formula; space group; theory; result
Pd3Bi2S2; #12; ML-DFT-r2SCAN; R at λ = 450 nm 48.7 %
BaGe8In4; #139; ML-DFT-r2SCAN; imaginary permittivity ε″ at 633 nm 32.9